| compound | symmetry | functional | mean LO phonon frequency ωLO [meV] |
|---|---|---|---|
| CuBe2(AsO4)2 | P-6m2 | ML-r²SCAN | 79.5 |
| tetragonal Tl6SBr4 | P4/mnc | ML-r2SCAN+rVV10 and r2SCAN | 17.1 |